Machine-learning estimates, not calculations

formula & theory & remark & work of separation W$_{sep}$ [J m-2] \\
\hline
Fm$\bar{3}$m Al(100)/I4$_1$/amd ZrSiO$_4$(100) stack & ML-r2SCAN+rVV10 & this method failed a lab check: work of separation & 0.92 \\
I4/mmm K$_2$UO$_4$(001)/Fm$\bar{3}$m AgCl(100) stack & ML-r2SCAN+rVV10 & - & 0.41 \\
Pnma Ir$_2$Si(010)/Fd$\bar{3}$m LaRh$_2$(110) stack & ML-r2SCAN+rVV10 & - & 3.94 \\
Cmc21 MoP2(010) on Fm-3m ZrB12(100) & ML-r2SCAN+rVV10 & - & 2.08 \\
Pm$\bar{3}$m Ti$_3$AlC(100)/Fm$\bar{3}$m Pd(100) stack & ML-r2SCAN+rVV10 & - & 4.6 \\
Pnma BaCeO3(010) on F-43m AlSb(100) & ML-r2SCAN+rVV10 & - & 1.74 \\
P$\bar{3}$m1 CaI$_2$(0001)/I4$_1$/a CaZnF$_4$(001) stack & ML-r2SCAN+rVV10 & - & 0.24 \\
R-3m SmSI(0001) on Fm-3m Rb2O(111) & ML-r2SCAN+rVV10 & - & 0.45 \\
I4$_1$/amd Sn(100)/Fm$\bar{3}$m CdF$_2$(111) stack & ML-r2SCAN+rVV10 & this method failed a lab check: work of separation & 0.46 \\
R$\bar{3}$m Pt$_2$Te$_3$(0001)/Pm$\bar{3}$m ScPt(110) stack & ML-r2SCAN+rVV10 & - & 1.3 \\
P6$_3$/mmc Ta$_3$AlC$_2$(0001)/Fm$\bar{3}$m Ir$_2$P(110) stack & ML-r2SCAN+rVV10 & - & 5.45 \\
Fm-3m La(100) on Pnma PtGe(011) & ML-r2SCAN+rVV10 & - & 2.96 \\